These calculated values have been blurred a little, so none is exact

alpha-Al2O3 (space group R-3c), 1NN complex of C occupying one Al site with one Mg atom in place of a host Al atom / approximate HSE06 (remark: C_Al–Mg_Al(-4) has rearranged away from the named sites; the host may rearrange around C_Al–Mg_Al(-4); C_Al–Mg_Al(-4) may not be converged; C_Al–Mg_Al(-5) has rearranged away from the named sites; the host may rearrange around C_Al–Mg_Al(-5); some electrons of C_Al–Mg_Al(-5) may be the host's own; C_Al–Mg_Al(-5) may not be converged) / E_C − ε(-4/-5): 0.21 eV
zinc-blende GaP, N atom occupying a P site next to a V_P vacancy / approximate HSE06 (remark: N_P–v_P can rearrange into a lower defect) / charge transition level (+3/+1) below the conduction band minimum: 1.71 eV
monoclinic HfO2 (space group P21/c), Si occupying one Hf site with one Mg atom in place of a host Hf atom as its nearest neighbour / approximate HSE06 (remark: the host may rearrange around Mg_Hf–Si_Hf(0)) / energy of the 0/-2 transition below the conduction band bottom: 3.84 eV
MgO (space group Fm-3m), F_O substitution paired with a vacant Mg site / approximate HSE06 / transition level below conduction band (+2/+1): 6.69 eV